ML-r2SCAN+rVV10 with HSE06 band edges predicts that F-43m ZnSe(110) on R-3 ZnPdF6(0001) has an Ev(ZnSe) - Ev(ZnPdF6) of 2.91 eV.